Estimates for ideal, clean interfaces

Compound  Functional  Remark  Interfacial work of separation [J m-2]
rhombohedral Bi(0001)/hexagonal NbN(10-10) junction  ML-estimated r2SCAN+rVV10  -  0.55
orthorhombic PdSi(111)/half-Heusler HoAuSn(110) junction  ML-estimated r2SCAN+rVV10  this method failed a lab check: work of separation  2.31
Imm2 Cu2SnTe3(101) on P63/mmc CuS(0001)  ML-estimated r2SCAN+rVV10  -  0.8
rutile IrO2(100)/hexagonal Ti(0001) junction  ML-estimated r2SCAN+rVV10  -  7.53
hexagonal InGaO3(11-20)/tetragonal Ba2CaWO6(110) junction  ML-estimated r2SCAN+rVV10  -  2.05
Cmcm ZrTe5(010) on Fm-3m Pt(100)  ML-estimated r2SCAN+rVV10  -  1.8
fcc Ac(111)/monoclinic Gd3BiO3(20-1) junction  ML-estimated r2SCAN+rVV10  this method failed a lab check: work of separation  2.11
Fd-3m YPt2(111) on P-62m Pd2Si(0001)  ML-estimated r2SCAN+rVV10  -  3.38